Surrogate-model predictions

ML-r2SCAN+rVV10 run on Aem2 Ta3S2(010) on P63/mmc AuSn(10-10) finished: work of separation = 0.49 J/m²
ML-r2SCAN+rVV10 run on Pm-3m HfRu(100) on F-43m NbRuSb(100) (remark: this method failed a lab check: work of separation) finished: work of separation = 3.51 J/m²
ML-r2SCAN+rVV10 run on Mg (0001) (P6_3/mmc)/Cu2WS4 (001) (I-42m) interface (remark: this method failed a lab check: work of separation) finished: work of separation = 0.46 J/m²
ML-r2SCAN+rVV10 run on Gd3GaO6 (110) (Cmc2_1)/CaIn2P2 (0001) (P6_3/mmc) interface finished: work of separation = 0.83 J/m²
ML-r2SCAN+rVV10 run on Im-3m Ta(110) on I4/mmm OsAl2(101) (remark: this method failed a lab check: work of separation) finished: work of separation = 4.04 J/m²
ML-r2SCAN+rVV10 run on P63/mmc PdTe(10-10) on Cmcm CaAg(010) finished: work of separation = 1.74 J/m²
ML-r2SCAN+rVV10 run on I4/mcm Zr2Si(001) on P63/mmc MoS2(0001) (remark: this method failed a lab check: work of separation) finished: work of separation = 1.98 J/m²
ML-r2SCAN+rVV10 run on HfZrO4 (001) (P-1) [baddeleyite (001)]/La2Sn2O7 (100) (Fd-3m) interface finished: work of separation = 2 J/m²